At the ML-r2SCAN meta-GGA level, a V_Pd⁰ center in intermetallic ZnPdIn (space group P6̄2m) (palladium-rich environment) shows a formation energy E_f of 1.27 eV.

At the ML-r²SCAN+U level, a V_Mg⁰ center in Mg₃₈SO₄₀ (space group Cm) (magnesium-rich environment) shows a formation energy E_f of 2.93 eV.

At the ML-r²SCAN+U level, a neutral Ir vacancy in SrNiIrO6 (space group P-31c) (Ir-rich) shows a formation energy E_f of 6.41 eV.

At the ML-r2SCAN meta-GGA level, a neutral Co vacancy in CrMn2Co (space group Fm-3m) (Co-rich) shows a formation energy E_f of 2.21 eV.

At the ML-r²SCAN+U level, a V_Dy⁰ center in Na₃Dy₄AgCu₂₄O₃₂ (space group Im3̄) (dysprosium-rich environment) shows a formation energy E_f of 11.36 eV.

According to ML-r2SCAN meta-GGA, a V_N⁰ center in yttrium niobium nitride YNb₂N₄ (space group Cmcm) (nitrogen-rich environment) has a formation energy E_f of 2.43 eV.

At the ML-r²SCAN+rVV10 level, a V_Ag⁰ center in Ag₂AuAsS₄ (space group I4̄) (silver-rich environment) shows a formation energy E_f of 0.50 eV.

According to ML-r2SCAN meta-GGA, a neutral O vacancy in FeO2 (space group Pnma) (O-rich) has a formation energy E_f of 0.75 eV.

At the ML-r²SCAN+rVV10 level, a neutral Cl vacancy in RbGeCl3 (space group Pna21) (Cl-rich) shows a formation energy E_f of 3.21 eV.

At the ML-r²SCAN+rVV10 level, a neutral S vacancy in Zr4AlC2S (space group P-6m2) (S-rich) shows a formation energy E_f of 4.50 eV.

According to ML-r2SCAN meta-GGA, a V_F⁰ center in lithium lanthanum gadolinium fluoride Li₂LaGdF₈ (space group P1) (fluorine-rich environment) has a formation energy E_f of 6.38 eV.

According to ML-r2SCAN meta-GGA, a V_O⁰ center in gallium titanium oxide GaTi₈O₄ (space group I4/m) (oxygen-rich environment) has a formation energy E_f of 5.76 eV.